Estimates, from a fitted model

ML-estimated lattice constant a [ångströms]:
tetragonal K2MnGe2Se6 (I4/mcm, tetragonal), 8.5
tetragonal Ga2Dy3 (P42/mnm, tetragonal), 8.1
tetragonal C4H8I2PdSe2 (P43212, tetragonal), 9.6
tetragonal PtI2O2F6 (P4/mnc, tetragonal), 8.6
hexagonal Cd0.89Au0.11 (P63/mmc, hexagonal), 9.0
cubic CuTi0.87Sn1.13S4 (Fd-3m, cubic), 10.6
rhombohedral CsAlSn2S6 (R-3m, rhombohedral), 7.3
Gd10Cr10Fe40Ni40 (Fm-3m), 6.26
hexagonal Sc0.01Dy0.99 (P63/mmc, hexagonal), 3.69
La2PCl2 (P-3m1), 4.47
cubic YbPd2Pb0.94Sn0.06 (Fm-3m, cubic), 7.0
tetragonal Ho2Ga5Ru3 (P4/mnc, tetragonal), 7.8
tetragonal CsEuFe4P4 (P4/mmm, tetragonal), 3.93
tetragonal NaCr4FeS8 (I-4m2, tetragonal), 9.7
LiP2 (P4/nmm), 6.05
cubic CaMg2NiO4 (Fm-3m, cubic), 4.96
hexagonal MgB1.78C0.22 (P6/mmm, hexagonal), 3.22
Na2IrSb (F-43m), 6.04
cubic Tm3GaN (Pm-3m, cubic), 4.60
cubic Fe3Co2B (Fd-3m, cubic), 9.3
cubic CePt13 (Fm-3c, cubic), 8.5
cubic Ce4RhCd (F-43m, cubic), 13.7
H12AuC3.9Si0.1N (P4/nmm), 7.9
cubic Er15Si4 (I-43d, cubic), 9.9